At the ML-DFT-r2SCAN level, intermetallic CaLaPdAu in F4̄3m, cubic shows a plasmonic quality −ε1/ε2 at 633 nm of 0.04.

At the ML-DFT-r2SCAN level, intermetallic Ce₂Rh₃Bi₅ in Cmc2₁, orthorhombic shows a plasmonic quality −ε1/ε2 at 633 nm of 0.00.